formula & symmetry & case & method & remark & result \\
\hline
Ac2 O7 Pt2 & Fd$\bar{3}$m & - & ML-HSE06 & - & estimated band gap E$_g$ 2.3 eV \\
B2 Ce1 Co3 & P6/mmm & (10$\bar{1}$3) face & ML-r2SCAN & - & specific surface energy 2.1 J/m² \\
C$_{15}$H$_{13}$FO$_3$S & P2$_1$ & - & ML-r2SCAN+rVV10 & - & m$_e$* 8 m_e \\
Al4 La1 Pt2 Si1 & P4/nmm & - & ML-r2SCAN & - & ΔE$_f$ -1.0 eV atom⁻¹ \\
a-SiO$_2$/a-HfO$_2$ heterostructure with a ternary oxide interlayer of 75 cation% Lu and 25 cation% Ca & - & - & ML-r2SCAN & a learned potential made the glass; this method failed a lab check; the HfO2 is largely crystalline & threshold-voltage change (ΔV$_{TH}$) -0.42 V \\
Be4 Li1 P3 & Cm & - & ML-HSE06 & - & estimated band gap E$_g$ 1.4 eV \\
Bi5Ir2O12 & C2/m & (100) surface & ML-r2SCAN+rVV10 & - & work function 4.0 eV \\
Co1 Hf2 & I4/mcm & (312) face & ML-r2SCAN & - & work function 3.9 eV \\